Surrogate-model predictions

formula, space group, case, method, remark, result
m-ZrO2, -, interstitial Na next to interstitial Na, ML-estimated HSE06, -, fixed-charge binding energy (q = +2) -0.04 eV
wurtzite GaN, P63mc, Sr on the Ga sublattice as a nearest neighbour of Mn occupying one Ga site, surrogate HSE06, -, binding energy associated with Mn_Ga(0) + Sr_Ga(-1) → Mn_Ga–Sr_Ga(-1) 0.43 eV
cubic Sc2O3, -, nearest-neighbour pair of Zr on the Sc sublattice and a single Cl atom replacing O, surrogate HSE06, -, binding energy in the neutral charge state 0.89 eV
alpha-Al2O3, R-3c, "complex of F substituting for O and an extra, interstitial Li atom", ML-predicted HSE06, shallow levels aren't counted, transition level above valence band (0/-2) 7.77 eV
zinc-blende SiGe, -, "nearest-neighbor pair of a scandium atom occupying a silicon site and a Ga_Si substitution, an ordered alloy", ML-HSE06, shallow levels aren't counted, transition level above valence band (-1/-2) 0.24 eV
germanium, -, interstitial Cl next to interstitial Na, ML-HSE06, -, binding energy (positive if they attract) (Cl_i(+1) + Na_i(+1) → Cl_i–Na_i(+2)) 0.05 eV
wurtzite BeO, -, nearest-neighbor pair of substitutional Ga on the Be sublattice and Be replacing an O atom, ML-predicted HSE06, -, binding energy for all-neutral constituents 5.71 eV
w-AlN, -, Be on Al's site next to Na on Al's site, surrogate HSE06, -, binding energy when E_F lies at the conduction band's bottom -0.94 eV
bixbyite In2O3, Ia-3, nearest-neighbor pair of a beryllium atom at an interstitial site and carbon replacing an oxygen atom, surrogate HSE06, -, Fermi-level-dependent binding energy at the conduction band's bottom 1.23 eV
tetragonal rutile SnO2, -, Mn at an interstitial site adjacent to In occupying one Sn site, ML-predicted HSE06, -, energy released by the reaction In_Sn(-1) + Mn_i(+2) → In_Sn–Mn_i(+1) 1.24 eV
polar orthorhombic HfO2, -, Ta on Hf's site next to W on Hf's site, estimated HSE06, -, stabilization energy of the pair in Ta_Hf(0) + W_Hf(0) → Ta_Hf–W_Hf(0) 0.24 eV
fluorite CaF2, -, extra Ni atom between lattice sites adjacent to the Be interstitial, estimated HSE06, shallow levels aren't counted, 0/-1 thermodynamic level (from VBM) 8.85 eV